formula  space group  functional  interband ε2 (1.25 eV)
CaTb2Zr2Mn3Pt14  No. 191  ML-DFT (r2SCAN)  33.0
Co10Zn  No. 12  ML-DFT (r2SCAN)  28.5
Ca4Rh3  R-3m  ML-DFT (r2SCAN)  26.3
AgZnIn4  No. 97  ML-DFT (r2SCAN)  50.9